InMo2O5 in Cmcm, (010) surface
functional: ML-r2SCAN meta-GGA
specific surface energy: 0.72 J/m2

Al2GeO5 in P1, (322) face
functional: ML-r2SCAN meta-GGA
specific surface energy: 1.51 J/m2